According to ML-HSE06, Be4ZrN4 (Cmcm) has a predicted band gap of 2.6 eV.

According to ML-r2SCAN+U, the (201) surface of Zn2CrO2(BO3) (Pbam) has an ionization energy of 5.3 eV.